Surrogate-model predictions

## V2AlC(0001) covered by Ag3Sn(100)
surrogate r2SCAN+rVV10 results
work of separation W_sep: 3.51 J/m^2

## Pnnm InS(100) on P4/nmm LaCuOS(001)
surrogate r2SCAN+rVV10 results
work of separation W_sep: 0.77 J/m^2